Values estimated by a neural network for materials that may not exist.

[ML-r²SCAN] rhombohedral ScZrCN in R3m, rhombohedral: shear modulus = 160 GPa
[ML-r²SCAN] B2RhW3 in P-3: plasma frequency = 3.44 eV
[ML-r2SCAN+U] monoclinic potassium iron fluoride K2FeF5 in C2/m, monoclinic, at 300 K: lattice contribution to thermal conductivity in the isotopically pure limit = 1.11 W/m·K
[ML-r²SCAN] monoclinic Th5GeSe5(20-1) surface in C2/m, monoclinic: surface energy per unit area = 0.67 J/m2
[ML-r2SCAN with HSE06 band edges] PtZn/GaN(000-1) (remark: this method failed a lab check): n-type Schottky barrier = 1.69 eV
[ML-HSE06] orthorhombic indium potassium bromide InKBr4 in P2_12_12_1, orthorhombic: estimated energy band gap = 4.08 eV
[ML-r2SCAN+U] Ti2MnO2F in P-1: hole effective mass = 4.5 m0
[ML-r2SCAN with HSE06 band edges] Mg3ScN3 in P4/mmm, N vacancy (remark: further charges may be stable): (+1/0) level relative to the valence band maximum = 1.30 eV